Surrogate-model predictions

1. cubic In$_2$O$_3$, complex of the lithium interstitial and bromine substituting for oxygen ($\mathrm{Li_{i}}$–$\mathrm{Br_{O}}$): surrogate HSE06 binding energy of the complex (neutral pair from neutral constituents, positive = bound) -0.23 eV
2. wurtzite AlN in P6$_3$mc, hexagonal, complex of the carbon interstitial and magnesium substituting for aluminum ($\mathrm{C_{i}}$–$\mathrm{Mg_{Al}}$): estimated HSE06 binding energy of the complex ($\mathrm{Mg_{Al}}^{-1}$ + $\mathrm{C_{i}}^{+1}$ -> ($\mathrm{Mg_{Al}}$–$\mathrm{C_{i}}$)$^{0}$, positive = bound) 1.02 eV
3. zincblende CdTe in F-43m, cubic, complex of a missing tellurium atom and boron substituting for cadmium ($\mathrm{v_{Te}}$–$\mathrm{B_{Cd}}$): ML-estimated HSE06 binding energy of the complex (neutral pair from neutral constituents, positive = bound) 0.05 eV
4. 2H-WSe$_2$ in P6$_3$/mmc, hexagonal, complex of the lithium interstitial and a missing selenium atom ($\mathrm{Li_{i}}$–$\mathrm{v_{Se}}$): ML-estimated HSE06 binding energy of the complex ($\mathrm{v_{Se}}^{-1}$ + $\mathrm{Li_{i}}^{+1}$ -> ($\mathrm{v_{Se}}$–$\mathrm{Li_{i}}$)$^{0}$, positive = bound) 0.85 eV
5. α-Al$_2$O$_3$ in R-3c, rhombohedral, complex of tin substituting for aluminum and lanthanum substituting for aluminum ($\mathrm{Sn_{Al}}$–$\mathrm{La_{Al}}$): ML-estimated HSE06 binding energy of the complex ($\mathrm{La_{Al}}^{+2}$ + $\mathrm{Sn_{Al}}^{+1}$ -> ($\mathrm{La_{Al}}$–$\mathrm{Sn_{Al}}$)$^{+3}$, positive = bound) -0.4 eV
6. 3C-SiC in F-43m, cubic, complex of tellurium substituting for carbon and nitrogen substituting for carbon ($\mathrm{Te_{C}}$–$\mathrm{N_{C}}$): ML-predicted HSE06 binding energy of the complex ($\mathrm{N_{C}}^{+1}$ + $\mathrm{Te_{C}}^{+2}$ + 2 e⁻ -> ($\mathrm{N_{C}}$–$\mathrm{Te_{C}}$)$^{+1}$, positive = bound) 0.01 eV
7. diamond cubic Si in Fd-3m, Pd on Si's site next to Sb on Si's site: surrogate HSE06 binding energy of the complex (n-type limit, E$_F$ = E$_c$, positive = bound) 0.69 eV
8. monoclinic HfO2 in P21/c, In on Hf's site next to interstitial Cr: ML-estimated HSE06 binding energy of the complex ($\mathrm{In_{Hf}}^{-1}$ + $\mathrm{Cr_{i}}^{0}$ -> ($\mathrm{In_{Hf}}$–$\mathrm{Cr_{i}}$)$^{-1}$, positive = bound) 0.26 eV
9. monoclinic ZrO$_2$, complex of strontium substituting for zirconium and arsenic substituting for zirconium ($\mathrm{Sr_{Zr}}$–$\mathrm{As_{Zr}}$): ML-estimated HSE06 binding energy of the complex ($\mathrm{As_{Zr}}^{+1}$ + $\mathrm{Sr_{Zr}}^{-2}$ -> ($\mathrm{As_{Zr}}$–$\mathrm{Sr_{Zr}}$)$^{-1}$, positive = bound) 1.01 eV
10. zincblende Si$_{0.5}$Ge$_{0.5}$, complex of oxygen substituting for germanium and nitrogen substituting for silicon ($\mathrm{O_{Ge}}$–$\mathrm{N_{Si}}$), atomically ordered alloy: estimated HSE06 binding energy of the complex (neutral pair from neutral constituents, positive = bound) 1.95 eV
11. zincblende ZnS, complex of the nitrogen interstitial and sodium substituting for zinc ($\mathrm{N_{i}}$–$\mathrm{Na_{Zn}}$): estimated HSE06 binding energy of the complex ($\mathrm{Na_{Zn}}^{-1}$ + $\mathrm{N_{i}}^{-1}$ -> ($\mathrm{Na_{Zn}}$–$\mathrm{N_{i}}$)$^{-2}$, positive = bound) -0.28 eV
12. α-quartz SiO$_2$, complex of germanium substituting for silicon and arsenic substituting for oxygen ($\mathrm{Ge_{Si}}$–$\mathrm{As_{O}}$): surrogate HSE06 binding energy of the complex (neutral pair from neutral constituents, positive = bound) 0.73 eV
13. 2H-MoS$_2$, complex of lanthanum substituting for molybdenum and barium substituting for molybdenum ($\mathrm{La_{Mo}}$–$\mathrm{Ba_{Mo}}$): ML-predicted HSE06 binding energy of the complex (neutral pair from neutral constituents, positive = bound) 1.26 eV
14. α-GaN, complex of the nickel interstitial and nitrogen on the gallium site ($\mathrm{Ni_{i}}$–$\mathrm{N_{Ga}}$): ML-predicted HSE06 binding energy of the complex ($\mathrm{N_{Ga}}^{-1}$ + $\mathrm{Ni_{i}}^{0}$ -> ($\mathrm{N_{Ga}}$–$\mathrm{Ni_{i}}$)$^{-1}$, positive = bound) 2.08 eV
15. zincblende InP in F-43m, cubic, complex of gallium substituting for phosphorus and cadmium substituting for indium ($\mathrm{Ga_{P}}$–$\mathrm{Cd_{In}}$): surrogate HSE06 binding energy of the complex ($\mathrm{Cd_{In}}^{-1}$ + $\mathrm{Ga_{P}}^{+2}$ -> ($\mathrm{Cd_{In}}$–$\mathrm{Ga_{P}}$)$^{+1}$, positive = bound) 1.16 eV
16. wurtzite ZnO, complex of titanium substituting for zinc and silver substituting for zinc ($\mathrm{Ti_{Zn}}$–$\mathrm{Ag_{Zn}}$): ML-HSE06 binding energy of the complex ($\mathrm{Ag_{Zn}}^{-1}$ + $\mathrm{Ti_{Zn}}^{+2}$ -> ($\mathrm{Ag_{Zn}}$–$\mathrm{Ti_{Zn}}$)$^{+1}$, positive = bound) 1.11 eV
17. cubic Y2O3 in Ia-3, Zn on Y's site next to interstitial O: estimated HSE06 binding energy of the complex ($\mathrm{Zn_{Y}}^{0}$ + $\mathrm{O_{i}}^{0}$ -> ($\mathrm{Zn_{Y}}$–$\mathrm{O_{i}}$)$^{0}$, positive = bound) 0.9 eV
18. anatase TiO$_2$ in I4$_1$/amd, tetragonal, complex of molybdenum substituting for titanium and boron substituting for titanium ($\mathrm{Mo_{Ti}}$–$\mathrm{B_{Ti}}$): ML-estimated HSE06 binding energy of the complex ($\mathrm{B_{Ti}}^{+1}$ + $\mathrm{Mo_{Ti}}^{+2}$ -> ($\mathrm{B_{Ti}}$–$\mathrm{Mo_{Ti}}$)$^{+3}$, positive = bound) 0.19 eV
19. C in Fd-3m, cubic, complex of the fluorine interstitial and substitutional fluorine ($\mathrm{F_{i}}$–$\mathrm{F_{C}}$): ML-estimated HSE06 binding energy of the complex ($\mathrm{F_{C}}^{0}$ + $\mathrm{F_{i}}^{-1}$ -> ($\mathrm{F_{C}}$–$\mathrm{F_{i}}$)$^{-1}$, positive = bound) 2.82 eV
20. beta-Ga2O3 in C2/m, interstitial Ni next to interstitial O: ML-estimated HSE06 binding energy of the complex ($\mathrm{Ni_{i}}^{+1}$ + $\mathrm{O_{i}}^{-2}$ -> ($\mathrm{Ni_{i}}$–$\mathrm{O_{i}}$)$^{-1}$, positive = bound) 1.5 eV
21. rhombohedral LaAlO$_3$ in R-3c, rhombohedral, complex of hafnium substituting for aluminum and boron substituting for aluminum ($\mathrm{Hf_{Al}}$–$\mathrm{B_{Al}}$): ML-estimated HSE06 binding energy of the complex (neutral pair from neutral constituents, positive = bound) 0.23 eV
22. cassiterite (SnO$_2$), complex of tantalum substituting for tin and magnesium substituting for tin ($\mathrm{Ta_{Sn}}$–$\mathrm{Mg_{Sn}}$): ML-HSE06 binding energy of the complex (p-type limit, E$_F$ = E$_v$, positive = bound) 0.12 eV